# Surrogate-model predictions for materials that may not exist

RaAg2SnS4 [P2221] by ML-r2SCAN meta-GGA → high-frequency dielectric constant 5.97
CuNi2PtO4 [Pmna] by ML-HSE06 hybrid DFT → high-frequency dielectric constant 6.24
CsRbGa2S4 [C2/c] by ML-r2SCAN meta-GGA → high-frequency dielectric constant ε∞ (r2SCAN) 3.85
triclinic Ca2P2O7·2H2O by ML-r2SCAN meta-GGA → high-frequency dielectric constant 2.55
BaSr2O3 [C2/c] by ML-r2SCAN meta-GGA → high-frequency dielectric constant 3.67
Na3B7O12 [P-1] by ML-r2SCAN meta-GGA → high-frequency dielectric constant ε∞ (r2SCAN) 2.35
BaTa2O6 [P4/mmm] by ML-r2SCANh → high-frequency dielectric constant 4.67
VAsO4 [I4_1/a] by ML-r2SCAN meta-GGA → high-frequency dielectric constant ε∞ (r2SCAN) 5.74
SiPo3O8 [Ia-3] by ML-HSEsol → high-frequency dielectric constant 4.94
YMoBO6 [P2_1] by ML-r2SCAN meta-GGA → high-frequency dielectric constant 3.59
SrLaNS [R3m] by ML-HSE06 hybrid DFT → high-frequency dielectric constant 5.73
SrCaMnTe3 [Cmcm] by ML-r2SCAN+rVV10 and PBEsol+U → high-frequency dielectric constant 7.04
BaTiN2 [I-42d] by ML-HSEsol → high-frequency dielectric constant 6.58
Ba3WO6 [P21/c] by ML-HSE06 hybrid DFT → high-frequency dielectric constant 3.97
CsRb2TlAt4 [P4/mmm] by ML-HSE06, on the structure from r2SCAN+rVV10 → HSE06 electronic dielectric constant 3.75
RbLaIn4I8 [P1] by ML-r2SCAN meta-GGA → high-frequency dielectric constant ε∞ (r2SCAN) 5.38
CaAl2Se4 [Pm] by ML-HSE06 hybrid DFT → high-frequency dielectric constant 5.13
RbTi4AgO9 [C2/m] by ML-HSE06, on the structure from r2SCANh → HSE06 electronic dielectric constant 4.27
Ti5O9 [P1] by ML-HSE06 hybrid DFT → high-frequency dielectric constant 6.86
CaBe4O5 [P3m1] by ML-r2SCAN meta-GGA → high-frequency dielectric constant ε∞ (r2SCAN) 3.14
Mg2Cu2Ni2GeO8 [Pm] by ML-r2SCAN+U and HSE06 → high-frequency dielectric constant 4.04
Ac3YS2O4 [P2_1] by ML-r2SCAN meta-GGA → high-frequency dielectric constant 4.64
SrAl4As2O12 [P-1] by ML-r2SCAN meta-GGA → high-frequency dielectric constant 3.10
Na2CO3 [P2_1/c] by ML-HSE06 hybrid DFT → high-frequency dielectric constant 2.21